A fitted model's guesses for possibly hypothetical materials (not first-principles results).

Calculations on the junction between In0.375Al0.625As0.5625P0.4375 and AlAsP (P fraction 0.6875) on a (001) AlAs0.3125P0.6875 substrate with ML-HSE06 with spin–orbit coupling yield a predicted E_g(AlAs0.3125P0.6875) of 2.09 eV.
Calculations on the junction between AlGaAs (Al fraction 0.5) and Hg0.0625Cd0.375Mg0.5625S on a (110) GaAs substrate with ML-HSE06 with spin–orbit coupling yield a predicted E_g(Hg0.0625Cd0.375Mg0.5625S) of 3.01 eV.
Calculations on the junction between InGaAs (In fraction 0.1875) and AlGaP (Al fraction 0.5625) on a (001) GaAs substrate with ML-HSE06 with spin–orbit coupling yield a predicted E_g(Al0.5625Ga0.4375P) of 1.81 eV.
With ML-HSE06 with spin–orbit coupling, we obtain for In0.75Al0.25As0.4375P0.5625/AlAs on In0.5Ga0.5As(001) a predicted E_g(AlAs) of 1.68 eV.
With ML-HSE06 with spin–orbit coupling, we obtain for In0.625Al0.25Ga0.125As/Zn0.8125Cd0.1875Te on InP(110) a predicted E_g(Zn0.8125Cd0.1875Te) of 1.55 eV.
With ML-HSE06 with spin–orbit coupling, we obtain for the junction between HgZnSe (Hg fraction 0.6875) and InP on a (001) Zn0.375Cd0.625Te substrate a predicted E_g(InP) of 0.588 eV.
With ML-HSE06 with spin–orbit coupling, we obtain for the junction between InGaAs (In fraction 0.6875) and AlAs on a (110) GaAs substrate a predicted E_g(AlAs) of 1.96 eV.
With ML-HSE06 with spin–orbit coupling, we obtain for the junction between AlGaAs (Al fraction 0.6875) and Si0.21875Ge0.6875Sn0.09375 on a (001) GaAs substrate a predicted E_g(Si0.21875Ge0.6875Sn0.09375) of 0.66 eV.
With ML-HSE06 with spin–orbit coupling, we obtain for the junction between InAsSb (Sb fraction 0.125) and Al0.6875Ga0.3125P0.75Sb0.25 on a (001) InAs substrate a predicted E_g(Al0.6875Ga0.3125P0.75Sb0.25) of 0.68 eV.
Calculations on the junction between InN and InGaN (In fraction 0.875) on a (10−10) AlN substrate with ML-HSE06 with spin–orbit coupling yield a predicted E_g(In0.875Ga0.125N) of 0.73 eV.
Calculations on the junction between GaSb and GaAsP (P fraction 0.6875) on a (001) GaSb substrate with ML-HSE06 with spin–orbit coupling yield a predicted E_g(GaAs0.3125P0.6875) of 0.331 eV.
With ML-HSE06 with spin–orbit coupling, we obtain for the junction between In0.3125Ga0.6875As0.25P0.75 and GaPAs (As fraction 0.125) on a (001) GaAs0.625P0.375 substrate a predicted E_g(GaP0.875As0.125) of 1.80 eV.